Estimates, from a fitted model

For each compound: ML-estimated work function [electronvolts]; ML-estimated volume per atom [Å³]; ML-estimated formation enthalpy per atom [eV/atom]; ML-estimated Debye temperature [K]; ML-estimated tensile modulus [GPa]
AlYb<sub>2</sub> is 2.82 29 -0.31 183 52
Au<sub>3</sub>Nb is 4.87 16.8 -0.11 214 144
Ge0.6877Sn0.2947Te is 4.70 29 -0.25 190 42.4